Output of a DFT surrogate for known or invented materials (not calculations):

Ba₂PtZrO₆ in Fm3̄m / ML-r2SCAN (remark: without LO-TO splitting) / highest-frequency Γ mode without LO–TO splitting: 781 cm⁻¹
HfMn₂Ge₆Ru₂ in Fmm2 / ML-r2SCAN / bulk modulus K: 130 GPa
Se in Rh at 450 K / ML-r2SCAN / grain boundary segregation free energy: -1.15 eV
Y₀.₅La₀.₅LuO₃/La₀.₅Bi₀.₅In₀.₅Lu₀.₅O₃ heterojunction on a (001) LaAlO₃ substrate / an ML model of a dielectric-dependent hybrid+SOC (remark: this method failed a lab check) / conduction band offset of La₀.₅Bi₀.₅In₀.₅Lu₀.₅O₃ with respect to La₀.₅Y₀.₅LuO₃: -1.97 eV
a-Cu₆₁Co₃₂P₇ / ML-r2SCAN (remark: a learned potential made the glass) / energy of formation from the elements: 0.10 eV/atom
GaP₀.₃₇₅As₀.₆₂₅/GaAs heterojunction on a (001) InP substrate / ML-HSE06+SOC (remark: this method failed a lab check) / conduction band offset of GaAs with respect to GaAs₀.₆₂₅P₀.₃₇₅: -0.17 eV
Ca₃AlP₃ in Cmce / ML-r2SCAN / optical dielectric constant calculated with r2SCAN: 7.31
ordered Cd₀.₂₅Zn₀.₇₅Te in P4̄3m, Ag-on-Zn substitution (AgZn) / ML-HSE06 (remark: further charges may be stable) / (0/1−) CTL above the VBM: 0.12 eV
La₃SiN₃Se₂ in R3̄, N vacancy (VN) / ML-r2SCAN with HSE06 band edges (remark: further charges may be stable) / (1+/0) CTL above the VBM: 2.66 eV
Ga₃TeS₃(110) in C2/m, from the bulk band edges / ML-r2SCAN / ionization potential: 5.59 eV
Al₆GaBiP₆ in I4̄2d / ML-r2SCAN / bulk modulus K: 81 GPa
Pb₀.₅Sr₀.₅HfO₃/SrSn₀.₇₅Zr₀.₂₅O₃ heterojunction on a (001) LaInO₃ substrate / an ML model of a dielectric-dependent hybrid+SOC (remark: this method failed a lab check) / conduction band offset of SrZr₀.₂₅Sn₀.₇₅O₃ with respect to Sr₀.₅Pb₀.₅HfO₃: -0.47 eV
Ga₀.₁₂₅In₀.₈₇₅As/Al₀.₆₂₅In₀.₃₇₅P₀.₂₅Sb₀.₇₅ heterojunction on a (001) InAs substrate / ML-HSE06+SOC (remark: this method failed a lab check) / valence band offset of In₀.₈₇₅Ga₀.₁₂₅As with respect to Al₀.₆₂₅In₀.₃₇₅P₀.₂₅Sb₀.₇₅: -0.22 eV
TaRh₃/diamond (110) stack / ML-r2SCAN / interface energy per unit area: 4.39 J/m^2
CaLa₂Zn(001) in P4mm / ML-r2SCAN / specific surface energy: 0.66 J/m^2
YZr₂Co₂ in I4/mmm / ML-r2SCAN / shear modulus μ: 34.3 GPa
B8SbAs7 in F-43m / ML-r2SCAN+rVV10 (remark: without LO-TO splitting) / highest-frequency Γ mode without LO–TO splitting: 756 cm⁻¹
MgF₂ (100) on MgS (100) / ML-r2SCAN+rVV10 with HSE06 band edges / valence band offset of MgF₂ with respect to MgS: -5.30 eV
Sr2CdRhO6 in I4/m / ML-HSE06 / electronic dielectric constant: 7.05
amorphous La63Cu37 oxide / ML-r2SCAN+rVV10 (remark: a learned potential made the glass) / mass density: 6.15 g/cc
Ba₃Mg₂CdZn₃Sb₆ in P31m / ML-r2SCAN / shear modulus μ: 23.2 GPa
BiCoO(VO₄) in P1̄ / ML-HSE06 / electronic dielectric constant: 4.63
Mo₃Ga/AlGaAs₂ (110) stack / ML-r2SCAN with HSE06 band edges (remark: this method failed a lab check) / n-SBH: 0.77 eV
Cd₂₄Zn₇MnTe₃₂ in P4̄3m / ML-r2SCAN+rVV10 / estimated band gap: 1.26 eV